Machine-learning estimates, not calculations

Compound & Functional & W_sep [J/m^2] \\
\hline
Pm-3m TbZn(100)/R-3m PtCoO2(01-12) interface & ML-estimated r2SCAN+rVV10 & 3.9 \\
P42/mnm SnO2(101)/Pnma TlAgTe(001) interface & ML-estimated r2SCAN+rVV10 & 1 \\
Fm-3m MgO(100)/P63/mmc AgCoO2(0001) interface & ML-estimated r2SCAN+rVV10 & 0.8 \\
Fm-3m GeTe(110)/R-3m RbDyO2(10-14) interface & ML-estimated r2SCAN+rVV10 & 0.5 \\